# Surrogate-model predictions for known or invented materials (not first-principles results)

With ML-r²SCAN+U, we obtain for NiMnSb2O6 (R3) (300 K) a phonon thermal conductivity of the isotopically pure crystal of 5.2 W/m-K.
With ML-DFT-HSE06, we obtain for MnInSiSO6 (R3m) a high-frequency dielectric constant of 3.08.